All results below come from a machine-learned surrogate that estimates what the named method would give; none is a calculation or measurement. Some random noise has been added.

Q: What is the ML-estimated HSE06 binding energy (neutral pair relative to its separate neutral parts, positive if bound) for Pd on the Si sublattice and Ba occupying one Si site on neighbouring sites in silicon? A: about 2.2 eV.
The value we adopt for the ML-estimated r2SCAN+rVV10 relaxed adhesion energy (work per area to split the interface, minimized over which surface keeps the impurity) of the NiAl(110)/WB(110) (α-MoB structure) interface with a sheet density of 1.3e15 C atoms per cm² (remark: this method has passed no lab check, and failed one on pairs that react) is 2.6 J/m².
ML-estimated r2SCAN+rVV10 puts the relaxed work of separation for W2C(111) (ζ-Fe2N structure) covered first with a sheet density of 1.3e15 B atoms per cm² and then with Au(111) (remark: this method has passed no lab check, and failed one on pairs that react) at about 2.0 J/m².
The ML-estimated r2SCAN data give the bulk-to-interface segregation energy for one Sb atom in place of a host Si atom at the buried interface of amorphous Al0.5Ca0.5O0.91N0.23-covered Si3Ge(001) (remark: an idealized interface; a learned potential made the glass) as -0.5 eV.
In the ML-estimated r2SCAN description of the Yb3Si5/SiGe(001) interface with an interstitial Pt atom (remark: an idealized interface), the segregation energy per atom (most stable interface position minus a position inside the semiconductor) is -3.9 eV.
The ML-estimated HSE06 binding energy of the added interstitial for the S interstitial added to a vacant site bordered by three Ge in substitutional positions in Si (Fd-3m) (remark: all defects neutral) is 4.6 eV.
The dopant segregation energy (best interface site relative to the semiconductor interior, negative if the interface is preferred) that ML-estimated r2SCAN assigns to In occupying one Ge site at the Cu/Ge(001) interface (remark: an idealized interface) is about -0.8 eV.
This section concerns a vacancy left by a missing Sr atom and a single As atom replacing Ti in adjacent positions in the SrTiO3 (I4/mcm) lattice, whose binding energy (neutral pair relative to its separate neutral parts, positive if bound) in ML-estimated HSE06 is 2.6 eV.
Density functional theory with ML-estimated HSE06 puts the defect-pair binding energy (all species neutral, positive for attraction) for one C atom in place of a host S atom and a single S interstitial side by side in bulk 2H-MoS2 at 2.4 eV.
In this work, the relaxed separation energy per unit area for Cu(111) on molybdenum disilicide-type WSi2(001) with an amount of Si equivalent to 1/2 ML trapped beneath the film (remark: not checked against measurements) at the ML-estimated r2SCAN level is 2.21 J/m².
